Th₀.₀₂Mn₂.₉₈Sb's room-temperature ML-estimated volume per atom is 15.8 Å³.
NpAsO's room-temperature ML-estimated volume per atom is 16.3 Å³.
tetragonal LiThN₂ (I4₁/amd, tetragonal)'s room-temperature ML-estimated volume per atom is 13.8 Å³.